Machine-learning estimates, not calculations

Q: What does ML-predicted HSE06 give for Ta on the Hf site neighboring W on the Hf site in m-hafnia?
A: The binding energy (positive if they attract) (Ta_Hf(0) + W_Hf(0) → Ta_Hf–W_Hf(0)) is 0.11 eV.

Q: What does surrogate HSE06 give for a Li interstitial neighboring an O interstitial in wurtzite gallium(III) nitride (P63mc)?
A: The binding energy (positive if they attract) (Fermi level at the valence band's top) is 0.17 eV.